Machine-learning estimates, not calculations

[surrogate r2SCAN+rVV10] film of trigonal platinum disulfide (0001) on orthorhombic perovskite gadolinium orthogallate (110): W_sep = 0.58 J/m²
[surrogate r2SCAN+rVV10] film of Co2Si-type dinickel germanide (101) on rhombohedral Bi4Te3(10-14) (remark: this method failed a lab check: work of separation): W_sep = 1.39 J/m²
[surrogate r2SCAN+rVV10] Al(001) on CaMoO4(112) (scheelite structure) (remark: this method failed a lab check: a work of adhesion's change between two substrates): W_sep = 0.67 J/m²
[surrogate r2SCAN+rVV10] film of hexagonal magnesium diboride (10-11) on tetragonal AlInAs2(001) [zincblende (100)] (remark: this method failed a lab check: work of separation): W_sep = 1.19 J/m²
[surrogate r2SCAN+rVV10] film of tetragonal Ba2HfS4(110) on triclinic Bi4O7(010): W_sep = 0.28 J/m²
[surrogate r2SCAN+rVV10] lead(111) on a Ta-ended tantalum nitride (10−11) (tungsten carbide structure) substrate (remark: this method has passed no lab check, and failed one on pairs that react): W_sep = 2.4 J/m²
[surrogate r2SCAN+rVV10] Al3Sc(111) on a vanadium carbide (110) (rock salt structure) substrate (remark: this method has passed no lab check, and failed one on pairs that react): W_sep = 3.84 J/m²
[surrogate r2SCAN+rVV10] film of hexagonal SrAg5(10-10) on 1T-PtTe2(0001): W_sep = 1.3 J/m²
[surrogate r2SCAN+rVV10] I41/amd WB(001) on Pm-3m ZrIr3(100): W_sep = 5.39 J/m²
[surrogate r2SCAN+rVV10] film of orthorhombic platinum digermanide (101) on hexagonal cadmium sulfide (10-10) (remark: this method failed a lab check: work of separation): W_sep = 0.92 J/m²
[surrogate r2SCAN+rVV10] I-4 Ni3P(101) on Fm-3m Au(111): W_sep = 2.44 J/m²
[surrogate r2SCAN+rVV10] zinc(0001) on a magnesium oxide (110) (rock salt structure) substrate (remark: this method failed a lab check: a work of adhesion's change between two substrates): W_sep = 1.47 J/m²
[surrogate r2SCAN+rVV10] F-43m BAs(110) on R-3m Tl2O(0001): W_sep = 0.35 J/m²
[surrogate r2SCAN+rVV10] film of cubic scandium arsenide (100) on high-temperature barium metasilicate (001) (remark: this method failed a lab check: work of separation): W_sep = 0.78 J/m²
[surrogate r2SCAN+rVV10] film of tetragonal tantalum phosphide (001) on rhombohedral zinc hexafluorostannate (01-12) (remark: this method failed a lab check: work of separation): W_sep = 2.5 J/m²
[surrogate r2SCAN+rVV10] film of tetragonal yttrium disilicide (001) on cubic Co2MnGa(100): W_sep = 4.81 J/m²
[surrogate r2SCAN+rVV10] film of wurtzite-derived Zn2PN3(100) on rhombohedral NaInSe2(10-14): W_sep = 0.62 J/m²
[surrogate r2SCAN+rVV10] film of face-centered cubic gold(111) on D0a Cu3Al(001): W_sep = 2.69 J/m²
[surrogate r2SCAN+rVV10] Os(0001) on TiO2(001) (anatase structure) (remark: this method failed a lab check: a work of adhesion's change between two substrates): W_sep = 1.55 J/m²
[surrogate r2SCAN+rVV10] Fm-3m Pd(110) on I4/mcm TiSb2(112): W_sep = 3.45 J/m²
[surrogate r2SCAN+rVV10] film of monoclinic tantalum diantimonide (001) on cubic titanium carbide (100): W_sep = 2.42 J/m²
[surrogate r2SCAN+rVV10] film of MAX-phase Zr2InN(0001) on hexagonal BaAgSb(0001) (remark: this method failed a lab check: work of separation): W_sep = 0.77 J/m²
[surrogate r2SCAN+rVV10] film of B1 holmium monosulfide (100) on B2 NdCd(111): W_sep = 1.37 J/m²
[surrogate r2SCAN+rVV10] film of orthorhombic SrSn(111) on body-centered cubic molybdenum(110): W_sep = 2.4 J/m²
[surrogate r2SCAN+rVV10] potassium(110) on a Li-ended lithium aluminate (101) (γ-LiAlO2 structure) substrate (remark: this method failed a lab check: a work of adhesion's change between two substrates): W_sep = 0.38 J/m²
[surrogate r2SCAN+rVV10] film of orthorhombic niobium monoboride (111) on trigonal dititanium oxide (10-10): W_sep = 4.91 J/m²
[surrogate r2SCAN+rVV10] film of tetragonal gold(I) iodide (001) on tetragonal InGaAs2(100) [zincblende (110)]: W_sep = 0.22 J/m²
[surrogate r2SCAN+rVV10] film of tetragonal Ta2Se(001) on orthorhombic perovskite sodium magnesium fluoride (010) (remark: this method failed a lab check: work of separation): W_sep = 0.3 J/m²
[surrogate r2SCAN+rVV10] film of cubic silver chloride (100) on orthorhombic perovskite barium titanate (100): W_sep = 1.17 J/m²
[surrogate r2SCAN+rVV10] film of tetragonal iron platinum (100) on P-Ti3AlC(100): W_sep = 4.25 J/m²
[surrogate r2SCAN+rVV10] film of orthorhombic Y3TaO7(010) on orthorhombic rubidium trisulfide (010): W_sep = 1.02 J/m²
[surrogate r2SCAN+rVV10] film of tetragonal tungsten monoboride (001) on B2 NdHg(100): W_sep = 3.23 J/m²